formula & space group & method & result \\
\hline
cubic MgTe$_{2}$(110)/tetragonal CuGaSe$_{2}$(110) heterojunction & - & ML-r²SCAN+rVV10 with HSE06 band edges & valence offset (film less substrate) -0.1 eV \\
(11-20) BaCa$_{2}$Cl$_{6}$ surface & P-31m & ML-r2SCAN & surface energy 0.3 J/m2 \\